W(110) on YPO4(100) (zircon structure) was studied in ML-r2SCAN+rVV10 (remark: this method failed a lab check), where its reversible work per unit area to separate the interface into two free surfaces equals 1.00 J/m^2.